Estimates, from a fitted model

Columns: ML-estimated electronic permittivity; ML-estimated volume per atom [Å³]; ML-estimated energy of formation [eV/at.]; ML-estimated band gap [eV]; ML-estimated Debye temperature θ_D [K]
K2Te0.9Se0.1Br6 (Fm-3m): 4.49, 33.5, -1.1, 2.0, 140
CaGaNdO4: 3.85, 13.25, -3.2, 5.0, 470
K4Na3CrFe2F16: 1.99, 14.51, -3.0, 3.3, 370
Mg0.98Zn0.02As2: 8.7, 24.1, -0.42, 1.5, 270
Na4IrO3.4S0.6: 3.56, 14.77, -1.5, 1.4, 310
TbLaO3 (Pnma): 4.23, 15.34, -3.8, 5.3, 400
LiH3NCl: 2.43, 11.33, -0.9, 6.4, 370
Tm3WSBr13: 3.99, 31.8, -1.5, 2.1, 130
Sr3CuF8: 2.07, 14.79, -3.6, 4.4, 380
Rb3Ni2Br7: 3.16, 30.5, -1.4, 2.3, 140
AgB(GeN)4 (P-43m): 5.2, 19.93, 0.20, 2.7, 230
MgGa0.33Sb1.67Te4: 19.8, 30.8, -0.40, 0.56, 180
Ga2SeO6 (P-1): 3.41, 11.32, -1.6, 4.2, 490
Bi(AlO2)3: 3.53, 11.82, -2.8, 3.8, 480
BaCr2Te4: 10.7, 29.0, -0.8, 0.42, 190
Sr(PS3)2: 4.61, 23.7, -0.9, 3.3, 240
SmCaO3: 3.82, 14.58, -3.4, 4.8, 420
CrRu2Br9: 5.6, 27.8, -0.63, 1.0, 140
Ta9PO25 (I-4): 4.40, 13.00, -3.0, 4.2, 390
Sn2Sb2Te4Se: 37.3, 30.9, -0.27, 0.51, 170
Ag8SnTeSe7: 9.9, 23.7, -0.19, 0.73, 150
Ni12Be17O29: 3.65, 8.08, -2.3, 3.8, 780
Al0.64Ga0.23In0.13C0.04N0.96: 4.58, 11.24, -1.2, 4.0, 710
Cd0.96Zn0.04Sb2: 16.7, 31.4, -0.04, 0.58, 180